compound & space group & case & method & remark & result \\
\hline
PbZr$_2$Ce & Cmcm, #63 & - & ML-DFT-r2SCAN & - & shear modulus μ 35.4 GPa \\
RuCu$_3$O$_6$ & R$\bar{3}$, #148 & - & ML-DFT-r2SCAN & - & bulk modulus K 175 GPa \\
cesium arsenide & Fd$\bar{3}$m, #227 & - & ML-r2SCAN and r2SCAN+rVV10 & - & static dielectric constant κ 15.5 \\
a-TaZnLaO$_x$ (Ta:Zn:La = 73:21:6) & - & - & ML-r2SCAN with HSE06's shift & a learned potential made the glass; this method failed a lab check & estimated E$_g$ (Tauc) 4.73 eV \\
Nb & Im-3m & dilute Ru solute & ML-DFT-r2SCAN & - & enthalpy of solution from the pure element -1.14 eV \\
Ga4SnO7 & Pmn21 & - & ML-DFT-r2SCAN & - & ε$_{inf}$ 3.48 \\
a-Zr$_{0.7}$P$_{0.3}$O$_{2.15}$/GaP insulator-semiconductor interface & - & - & ML-r2SCAN with hybrid band edges & a learned potential made the glass; this method failed a lab check & electron barrier height 1.59 eV \\
Au$_6$Ag$_9$In$_3$Ba$_4$ & Cmmm, #65 & - & ML-DFT-r2SCAN & - & unscreened plasma frequency 3.70 eV \\